Approximate values from a learned model for possibly hypothetical materials (not simulated directly):

ML-r2SCAN run on Zn9Ag (P4/mmm) finished: unscreened plasma energy of the conduction electrons = 9.34 eV
ML-r2SCAN shifted to the HSE06 gap run on K2Bi(HfO3)(TaO4) (C222) finished: Abbe value = 26.5
ML-r2SCAN run on actinium strontium titanium oxide Ac₂SrTi₃O₁₀ (P1, No. 1) finished: ν of the strongest IR band = 139 cm^-1
ML-r2SCAN+rVV10 run on a-HfLuOxNy (Hf:Lu = 57:43, O:N = 84:16) (remark: a learned potential made the glass) finished: average cation coordination = 6.04
ML-r2SCAN+U run on magnesium terbium cobalt oxide MgTb₂CoO₅ (Immm, No. 71) (remark: 4f levels left out) finished: predicted smallest direct gap = 2.66 eV
ML-r2SCAN with HSE06 band edges run on CaGe/diamond (100) contact (remark: this method failed a lab check) finished: Schottky barrier Φp = 1.11 eV
ML-r2SCAN+rVV10 shifted to the HSE06 gap run on rubidium silver magnesium sulfide RbAgMgS₂ (Cmme, No. 67) finished: direct absorption onset at α = 10 μm⁻¹ = 4.17 eV
ML-r2SCAN run on Sr-Ni-Ga-Pt compound Sr₂NiGa₃Pt₄ (P4̄m2, No. 115) finished: Poisson ratio = 0.369